The numbers that follow are not calculations or measurements: all are machine-learned estimates of what the specified method would give. Some random noise has been added.

Modelling TaN(110) (rock salt structure) covered first with Cr at a dose of 7.3e14 cm^-2 and then with W(110) (remark: this method has passed no lab check, and failed one on pairs that react) with ML-estimated r2SCAN+rVV10, one finds that the relaxed adhesion energy (work per area to split the interface, minimized over which surface keeps the impurity) is 6.0 J/m2.
Within the ML-estimated r2SCAN approximation, the relaxed separation energy per unit area for an overlayer of Os(0001) on rutile-type TiO2(100) with 0.60 ML of N at the buried interface (remark: not checked against measurements) takes the value 0.0 J/m2.
ML-estimated r2SCAN+rVV10 predicts the impurity-modified work of separation for ZrO2(101) (tetragonal zirconia structure) coated with Na(110), with 5.3 atoms/nm² of B at the boundary (remark: this method failed a lab check: a work of adhesion's change between two substrates) to be 0.89 J/m2.
In ML-estimated r2SCAN+rVV10, the relaxed adhesion energy (work per area to split the interface, minimized over which surface keeps the impurity) associated with Au(001) on rock salt-type MgO(001) with 8.8e14 atoms/cm² of C between them (remark: this method failed a lab check: a work of adhesion's change between two substrates) is about 0.3 J/m².
Evaluating the work of separation for the W(110)/Si-ended 312 MAX-type Ti3SiC2(0001) junction incorporating an amount of S equivalent to 2/3 ML (remark: this method has passed no lab check, and failed one on pairs that react) with ML-estimated r2SCAN+rVV10 gives 0.5 J/m2.
The entry for Mg(0001) on W-ended CuAl2-type W2B(001) with 4.9 atoms of S per square nanometre where the two meet (remark: not checked against measurements) records the ML-estimated r2SCAN relaxed film-substrate work of separation as about 1.5 J/m².
Based on ML-estimated r2SCAN+rVV10, the work of separation (relaxed separated slabs minus the joined interface, per unit area, with the impurity on its preferred side) for the CuAu(101)/molybdenum disilicide-type WSi2(101) boundary decorated with a sheet density of 4.6e14 C atoms per cm² (remark: this method has passed no lab check, and failed one on pairs that react) is estimated at about 2.48 J/m2.
At the ML-estimated r2SCAN+rVV10 level, the relaxed interfacial work of separation for Pt(111)/YOF(0001) (rhombohedral oxyfluoride structure) with 12.7 B atoms per square nanometre between film and substrate (remark: this method failed a lab check: a work of adhesion's change between two substrates) is 0.57 J/m².
The ML-estimated r2SCAN functional places the relaxed interfacial work of separation for the Al(111)-on-rutile-type MgF2(110) interface carrying 3.8e14 atoms/cm² of O (remark: not checked against measurements) at 0.4 J/m².
The predicted work of separation for Ni(001) bonded to delafossite-type PdCoO2(01-12) with C at an areal density of 8.7 nm^-2 in between (remark: this method has passed no lab check, and failed one on pairs that react), using ML-estimated r2SCAN+rVV10, is about 1.7 J/m2.
Question: For Au(001) bonded to NaF(001) (rock salt structure) with 14.4 atoms of O per square nanometre in between (remark: this method failed a lab check: a work of adhesion's change between two substrates), what is the work of separation (relaxed separated slabs minus the joined interface, per unit area, with the impurity on its preferred side) in ML-estimated r2SCAN+rVV10? Answer: about 0.4 J/m2.
ML-estimated r2SCAN+rVV10 | the Ag(001)/C40-type TaSi2(0001) interface after the addition of a sheet density of 5.1e14 S atoms per cm² (remark: this method has passed no lab check, and failed one on pairs that react) | film-substrate work of separation (including relaxation, with the impurity remaining on the surface where it is more stable) | about 0.65 J/m²
Within ML-estimated r2SCAN+rVV10, the work of separation after relaxation for an interface holding Si impurities at 5.8e14 cm⁻² between Pb(001) and TiO2-ended cubic perovskite-type SrTiO3(001) (remark: this method failed a lab check: a work of adhesion's change between two substrates) comes to about 0.76 J/m2.
